Estimates, from a fitted model

# ML-estimated band gap [eV]; ML-estimated thermal conductivity [W/(cm K)]
Ba3.92Ni0.08LiGa5Se12 is 2.28, 0.0075
Ga0.6Al0.4As0.35P0.65 is 2.17, 0.155
SiO1.98S0.02 is 8.39, 0.055
TlSb3Se5 is 0.99, 0.0064
ZrCd3Se2Cl6 is 2.90, 0.0073
TlCuO2 is 1.35, 0.0332
Cu10Zn2Ga4S13 is 2.04, 0.0218
Hf0.2Sn0.8Se2 (space group P-3m1, trigonal) is 1.02, 0.0222